Machine-learning estimates for possibly hypothetical materials.

## Zr₂Ni₂BPd₈Au [P-1]
ML-r2SCAN meta-GGA results
spin polarization P of the electric current: 12 %

## NaCuCrTe₃ [P2₁/m]
ML-r2SCAN+rVV10 results
spin polarization P of the electric current: -5 %

## ThMn₂Si₂ [I4/mmm]
ML-r2SCAN meta-GGA results
spin polarization P of the electric current: 4 %

## CeCd₂ [P6/mmm]
ML-r2SCAN meta-GGA results
spin polarization P of the electric current: -25 %

## La6Ni2Ru [Immm]
ML-r2SCAN meta-GGA results
spin polarization P of the electric current: 0 %

## Fe₂CoRhSe₆ [I4/mmm]
ML-r2SCAN+U results
spin polarization P of the electric current: 33 %

## Ti12Ir3Si [Cmmm]
ML-r2SCAN meta-GGA results
spin polarization P of the electric current: 5 %

## WFePd [P-62m]
ML-r2SCAN meta-GGA results
spin polarization P of the electric current: 2 %